# A fitted model's guesses (not first-principles results)

Compound & Functional & Remark & Predicted Tauc gap [eV] \\
\hline
a-Ti₀.₅₇Nb₀.₃₈Ta₀.₀₅O₂.₂₁₅ & ML-r2SCAN with HSE06's shift & a learned potential made the glass; this method failed a lab check & 4.06 \\
a-Ta₀.₅₃La₀.₃₅Hf₀.₁₂O₂.₀₉ & ML-r2SCAN with HSE06's shift & a learned potential made the glass; this method failed a lab check & 4.99 \\
a-Ca₀.₅₂Si₀.₃₃Y₀.₁₅O₁.₄₀₅ & ML-r2SCAN with HSE06's shift & a learned potential made the glass; this method failed a lab check & 5.82 \\
a-Ti₀.₃₈Si₀.₃B₀.₂₇Al₀.₀₅O₁.₈₄ & ML-r2SCAN with HSE06's shift & a learned potential made the glass; this method failed a lab check & 4.53 \\
amorphous Zr55Al34S11 oxide & ML-r2SCAN with HSE06's shift & a learned potential made the glass; this method failed a lab check & 5.28 \\
a-Hf₀.₅₈Ti₀.₃₁Ta₀.₁₁O₂.₀₅₅ & ML-r2SCAN with HSE06's shift & a learned potential made the glass; this method failed a lab check & 4.30 \\
amorphous Y42Ti31Si27 oxynitride with 70% N & ML-r2SCAN with HSE06's shift & a learned potential made the glass; this method failed a lab check & 3.15 \\
amorphous Ti47Ta32Nb14Al7 oxide & ML-r2SCAN with HSE06's shift & a learned potential made the glass; this method failed a lab check & 4.20 \\
amorphous Ga78Zr15Si7 oxide & ML-r2SCAN with HSE06's shift & a learned potential made the glass; this method failed a lab check & 4.13 \\
a-B₀.₅Si₀.₃₇Al₀.₁₃O₁.₆₈₅ & ML-r2SCAN with HSE06's shift & a learned potential made the glass; this method failed a lab check & 7.68 \\
a-Hf₀.₅₅Al₀.₃₂Y₀.₁₃O₁.₇₇₅ & ML-r2SCAN with HSE06's shift & a learned potential made the glass; this method failed a lab check & 5.66 \\
a-Ge₀.₄₄Al₀.₂₈Si₀.₂₈O₁.₈₆ & ML-r2SCAN with HSE06's shift & a learned potential made the glass; this method failed a lab check & 4.99 \\
amorphous Sn79W14Zn7 oxide & ML-r2SCAN with HSE06's shift & a learned potential made the glass; this method failed a lab check & 2.99 \\
amorphous Sn42S33Te25 & ML-r2SCAN with HSE06's shift & a learned potential made the glass; this method failed a lab check & 0.78 \\
a-Si₀.₈₂Sc₀.₁₈O₁.₉₁ & ML-r2SCAN with HSE06's shift & a learned potential made the glass; this method failed a lab check & 6.36 \\
amorphous Ag59Zn41 & ML-r2SCAN with HSE06's shift & a learned potential made the glass; this method failed a lab check & 1.98 \\
a-As₂₁Ge₂₇S₅₂ & ML-r2SCAN with HSE06's shift & a learned potential made the glass; this method failed a lab check & 1.71 \\
a-Hf₀.₄₈B₀.₂₈Zr₀.₂₄O₁.₈₆ & ML-r2SCAN with HSE06's shift & a learned potential made the glass; this method failed a lab check & 5.40 \\
a-Al₀.₅Mg₀.₂₂Si₀.₁₉La₀.₀₉O₁.₄₈₅ & ML-r2SCAN with HSE06's shift & a learned potential made the glass; this method failed a lab check & 6.25 \\
amorphous Al51Sn37Sb12 oxide & ML-r2SCAN with HSE06's shift & a learned potential made the glass; this method failed a lab check & 3.23 \\
a-Si₀.₆₄Ti₀.₁₉Al₀.₁B₀.₀₇O₁.₉₁₅ & ML-r2SCAN with HSE06's shift & a learned potential made the glass; this method failed a lab check & 4.75 \\
a-Si₀.₅₉Al₀.₄₁OxNy (N/(N+O) = 0.8) & ML-r2SCAN with HSE06's shift & a learned potential made the glass; this method failed a lab check & 4.64 \\
a-Pb₄S₁₇Te₇₉ & ML-r2SCAN with HSE06's shift & a learned potential made the glass; this method failed a lab check & 0.52 \\
amorphous Ge88Y12 oxynitride with 11% N & ML-r2SCAN with HSE06's shift & a learned potential made the glass; this method failed a lab check & 4.09 \\